ML-r2SCAN and HSE06 predicts that monoclinic KCoS2 (P21/c, No. 14) has an εs of 9.7.
ML-PBEsol+U predicts that tetragonal CrGeHfO6 (P42nm, No. 102) has an εs of 33.8.
ML-r2SCAN predicts that Na3SbO4 (C2/c) has an εs of 8.8.
ML-r2SCAN and r2SCAN+rVV10 gives monoclinic Sr2CaAl2P4 (C2/m, No. 12) an εs of 15.3.
ML-r2SCAN predicts that monoclinic In2C2O7 (P21/c, No. 14) has an εs of 9.2.
ML-r2SCAN and HSE06 predicts that NaLiZnSe2 (Pmn21) has an εs of 9.5.
ML-r2SCANh predicts that GeC (F-43m) has an εs of 10.5.
ML-r2SCAN+rVV10 and HSE06 predicts that triclinic Ba7HoBr10Cl7 (P-1, No. 2) has an εs of 8.1.
ML-r2SCAN gives tetragonal BaTiN2 (P4/nmm, No. 129) an εs of 29.4.
ML-r2SCAN and r2SCAN+rVV10 predicts that trigonal Sr6TeSe3S2 (P-3m1, No. 164) has an εs of 10.4.
ML-r2SCAN and r2SCAN+rVV10 gives monoclinic BaCa4S5 (C2/m, No. 12) an εs of 11.8.
ML-r2SCANh gives tetragonal SrCa2SbN (P4/mmm, No. 123) an εs of 25.5.
ML-r2SCAN+U and HSE06 gives cubic Co4B6O13 (I-43m, No. 217) an εs of 6.8.
ML-r2SCAN+U and HSE06 gives monoclinic SnSc2CrO6 (P21/c, No. 14) an εs of 19.5.
ML-HSE06 gives ScNbO4 (P2/c) an εs of 24.3.
ML-r2SCAN predicts that orthorhombic Nd3SbO7 (Cmcm, No. 63) has an εs of 26.1.